a (11-20)-oriented P13Sc3Zn3 surface (space group P3_1) was studied in ML-r²SCAN+rVV10, where its IP equals 5.01 eV.

Within ML-r²SCAN+rVV10, a (1 1 -1)-oriented GaI4Sn surface (space group C2/m) is found to have an IP of 5.90 eV.

Within ML-r²SCAN, the (100) surface of Cs3SnF7 (space group P4/mbm) is found to have an IP of 6.51 eV.

Within ML-r²SCAN, a (1 1 2)-oriented AlO4Ta surface (space group Cmcm) is found to have an IP of 7.56 eV.

a (0001)-oriented DyO6SbSn surface (space group P312) was studied in ML-r²SCAN (remark: 4f levels left out), where its IP equals 5.83 eV.

a (10-10)-oriented I2LaN3Si2 surface (space group R-3) was studied in ML-r²SCAN, where its IP equals 6.00 eV.

Within ML-r²SCAN, the (10-14) surface of HoAl(BO3)2 (space group R-3) (remark: 4f levels left out) is found to have an IP of 6.94 eV.

The (0001) surface of Mn2TcCl6 (space group R-3) was studied in ML-r²SCAN, where its IP equals 6.29 eV.